* Co (0001)/Bi₂O₃ (010) interface: ML-r2SCAN+rVV10 with HSE06 band edges n-type barrier height 1.15 eV
* Os(0001) on Ga2O3(01−12) (corundum structure): ML-r2SCAN+rVV10 with HSE06 band edges n-type barrier height 1.53 eV
* Os (0001)/SrO (001) interface: ML-r2SCAN+rVV10 with HSE06 band edges n-type barrier height 2.77 eV
* Co (0001)/ScPO₄ (100) interface: ML-r2SCAN+rVV10 with HSE06 band edges n-type barrier height 2.21 eV
* Pb (111)/LaAlO₃ (101̄4) interface: ML-r2SCAN+rVV10 with HSE06 band edges n-type barrier height 1.41 eV
* Tl(0001) on SnO2(101) (rutile structure): ML-r2SCAN+rVV10 with HSE06 band edges n-type barrier height -0.25 eV
* K(110) on HfSiO4(101) (zircon structure): ML-r2SCAN+rVV10 with HSE06 band edges n-type barrier height 2.32 eV
* Au(001) on NaF(110) (rock salt structure): ML-r2SCAN+rVV10 with HSE06 band edges n-type barrier height 4.48 eV
* Cu (111)/AlF₃ (112̄0) interface: ML-r2SCAN+rVV10 with HSE06 band edges n-type barrier height 1.78 eV
* Os(0001) on C(110) (diamond structure): ML-r2SCAN+rVV10 with HSE06 band edges n-type barrier height 4.18 eV
* Nb (110)/KBr (110) interface: ML-r2SCAN+rVV10 with HSE06 band edges n-type barrier height 1.28 eV
* Bi (0001)/Sr-terminated SrHfO₃ (010) interface: ML-r2SCAN+rVV10 with HSE06 band edges n-type barrier height 3.57 eV
* Nb (110)/Ta₂O₅ (111) interface: ML-r2SCAN+rVV10 with HSE06 band edges n-type barrier height 0.66 eV
* Ir(111) on Y2O3(110) (bixbyite structure): ML-r2SCAN+rVV10 with HSE06 band edges n-type barrier height 2.86 eV
* CuZn (110)/rutile-structured TiO₂ (100) interface: ML-r2SCAN+rVV10 with HSE06 band edges n-type barrier height 0.29 eV
* Na (110)/SnO₂ (101) interface: ML-r2SCAN+rVV10 with HSE06 band edges n-type barrier height -0.51 eV
* Pt₃Sn (111)/LiAlO₂ (100) interface: ML-r2SCAN+rVV10 with HSE06 band edges n-type barrier height 3.02 eV
* Ru (0001)/CaF₂ (110) interface: ML-r2SCAN+rVV10 with HSE06 band edges n-type barrier height 4.32 eV
* CuPd (110)/SrSnO₃ (001) interface: ML-r2SCAN+rVV10 with HSE06 band edges n-type barrier height 0.66 eV
* Ni (001)/LiCl (001) interface: ML-r2SCAN+rVV10 with HSE06 band edges n-type barrier height 3.56 eV
* Pd (001)/BeO (112̄0) interface: ML-r2SCAN+rVV10 with HSE06 band edges n-type barrier height 5.65 eV
* Ag (111)/BeO (112̄0) interface: ML-r2SCAN+rVV10 with HSE06 band edges n-type barrier height 4.98 eV
* AgMg (110)/TiO2-terminated BaTiO₃ (001) interface: ML-r2SCAN+rVV10 with HSE06 band edges n-type barrier height -0.07 eV
* Cd(0001) on AlF3(11−20) (rhombohedral trifluoride structure): ML-r2SCAN+rVV10 with HSE06 band edges n-type barrier height 1.11 eV
* Zr (0001)/La₂SiO₅ (1̄01) interface: ML-r2SCAN+rVV10 with HSE06 band edges n-type barrier height 1.72 eV
* Nb (110)/SnO₂ (100) interface: ML-r2SCAN+rVV10 with HSE06 band edges n-type barrier height -0.53 eV
* Ta (110)/LaAlO₃ (101̄0) interface: ML-r2SCAN+rVV10 with HSE06 band edges n-type barrier height 1.38 eV
* Fe(110) on Sr-ended SrHfO3(101) (orthorhombic perovskite structure): ML-r2SCAN+rVV10 with HSE06 band edges n-type barrier height 1.97 eV
* Ti(0001) on CaZrO3(001) (orthorhombic perovskite structure): ML-r2SCAN+rVV10 with HSE06 band edges n-type barrier height 0.79 eV
* Cu3Au(111) on Pb-ended PbTiO3(100) (tetragonal perovskite structure): ML-r2SCAN+rVV10 with HSE06 band edges n-type barrier height 1.44 eV
* La (111)/LiF (110) interface: ML-r2SCAN+rVV10 with HSE06 band edges n-type barrier height 4.36 eV
* Sb (0001)/baddeleyite-structured ZrO₂ (111) interface: ML-r2SCAN+rVV10 with HSE06 band edges n-type barrier height 1.63 eV